Machine-learning estimates (not calculations):

[ML-r2SCAN meta-GGA] Sr₃YCoO₆ (R3̄c), V(O) (q = 0), O-rich conditions: formation energy E_f = 4.93 eV
[ML-r²SCAN with hybrid band edges] a-Sb₀.₉Zr₀.₁O₂.₄₅/MoTe₂ monolayer stack (remark: a learned potential made the glass; this method failed a lab check): conduction band lineup (Sb₀.₉Zr₀.₁O₂.₄₅ measured from MoTe₂) = -1.11 eV